Machine-learning estimates, not calculations

| Compound | Symmetry | System | Functional | Result |
|---|---|---|---|---|
| bulk 2H-WSe2 | - | mobile interstitial P [0] | ML-predicted r2SCAN | long-range migration barrier 1.02 eV |
| ZnTe | F-43m | interstitial boron diffusion, zinc-blende, charge 0 | estimated r2SCAN | energy barrier for diffusion (excluding formation) 0.71 eV |
| cubic BN | - | substitutional Se on the N sublattice diffusing with a N vacancy with charge -2 | surrogate r2SCAN | migration barrier 7.2 eV |
| HfO2 | - | Cr interstitial, q = +2, polar orthorhombic | ML-predicted r2SCAN | migration barrier 2.63 eV |
| InP (indium phosphide) | F-43m, #216 | migration of the vanadium interstitial, zinc-blende, net charge 0 | ML-predicted r2SCAN | migration barrier 0.96 eV |
| ZnO | P63mc | Sn migration by the interstitial mechanism, wurtzite, charge 0 | surrogate HSE06 | activation energy for migration 0.96 eV |
| Al2O3 | - | I_i^+1, θ-phase | ML-r2SCAN | migration energy 0.36 eV |
| Ti | P63/mmc | Mn_Ti-V_Ti pair, hcp | estimated r2SCAN | hopping barrier for long-range diffusion 0.69 eV |
| In2O3 | Ia-3 | Ba_In + V_In complex with charge -4, bixbyite | estimated HSE06 | migration barrier 2.41 eV |
| SnO | - | mobile interstitial Mn with charge +3, tetragonal | ML-estimated r2SCAN | kinetic barrier to long-range diffusion 0.71 eV |
| 4H-SiC | - | interstitially diffusing In in charge state +1 | ML-estimated r2SCAN | long-range migration barrier 2.21 eV |
| BeO | P63mc | migration of interstitial Zr, wurtzite, charge +2 | ML-estimated HSE06 | migration barrier 1.98 eV |
| CaF2 | - | interstitially diffusing Br with charge -1, fluorite-type | estimated HSE06 | diffusion barrier 1.32 eV |
| TaN | P-6m2 | Co_N + V_N complex, WC-type | ML-predicted r2SCAN | rate-limiting migration barrier 4.79 eV |
| Ge | - | Si on Ge moving with a neighbouring V_Ge in the +1 charge state, diamond-cubic | ML-HSE06 | long-range migration barrier 1.09 eV |
| TaC | - | Ga substituting Ta and migrating via a Ta vacancy, rock-salt | ML-predicted r2SCAN | diffusion barrier 4.71 eV |